A fitted model's guesses (not simulated directly)

melt-quenched amorphous Ta16.3Zr8La7.7O68.1
functional: ML-r²SCAN+rVV10
remark: a learned potential made the glass
formation energy: -3.40 eV/atom

melt-quenched amorphous arsenic-tellurium-selenium (8 at.% As, 62 at.% Te and 30 at.% Se)
functional: ML-r²SCAN+rVV10
remark: a learned potential made the glass
formation energy: 0.10 eV/atom

melt-quenched amorphous tin-arsenic-tellurium (34 at.% Sn, 22 at.% As and 44 at.% Te)
functional: ML-r²SCAN+rVV10
remark: a learned potential made the glass
formation energy: -0.02 eV/atom

amorphous Zr68Fe32 oxynitride with 8% N
functional: ML-r²SCAN+rVV10
remark: a learned potential made the glass
formation energy: -3.09 eV/atom

amorphous zirconium-tantalum-boron (64 at.% Zr, 11 at.% Ta and 25 at.% B)
functional: ML-r2SCAN meta-GGA
remark: a learned potential made the glass
formation energy: -0.12 eV/atom

melt-quenched amorphous BC:H (54 at.% B, 15 at.% C and 31 at.% H, density 2.323 g/cm³)
functional: ML-r²SCAN+rVV10
remark: a learned potential made the glass
formation energy: 0.23 eV/atom

amorphous Pb39Hf38Ni15Al8 oxide
functional: ML-r²SCAN+rVV10
remark: a learned potential made the glass
formation energy: -2.62 eV/atom

melt-quenched amorphous germanium-selenium-sulfur (16 at.% Ge, 18 at.% Se and 66 at.% S)
functional: ML-r²SCAN+rVV10
remark: a learned potential made the glass
formation energy: -0.07 eV/atom

melt-quenched amorphous Ge25Si8.3O66.7
functional: ML-r²SCAN+rVV10
remark: a learned potential made the glass
formation energy: -2.03 eV/atom

amorphous W46Na34Ti20
functional: ML-r2SCAN meta-GGA
remark: a learned potential made the glass
formation energy: 0.40 eV/atom

melt-quenched amorphous Zn36.2Sn7.3Ga2.3O54.2
functional: ML-r²SCAN+rVV10
remark: a learned potential made the glass
formation energy: -1.62 eV/atom

amorphous cobalt-zirconium-chromium-silicon (35 at.% Co, 23 at.% Zr, 21 at.% Cr and 21 at.% Si)
functional: ML-r2SCAN meta-GGA
remark: a learned potential made the glass
formation energy: -0.19 eV/atom

amorphous Ta45Ti36Ge19
functional: ML-r2SCAN meta-GGA
remark: a learned potential made the glass
formation energy: -0.13 eV/atom

melt-quenched amorphous Ga24.6Mg19.3O56.1
functional: ML-r²SCAN+rVV10
remark: a learned potential made the glass
formation energy: -2.36 eV/atom

a-Ti0.83Nb0.09Zr0.08O2.04
functional: ML-r²SCAN+rVV10
remark: a learned potential made the glass
formation energy: -3.28 eV/atom

melt-quenched amorphous Si26.1Al13.4O36.9N23.6
functional: ML-r²SCAN+rVV10
remark: a learned potential made the glass
formation energy: -2.22 eV/atom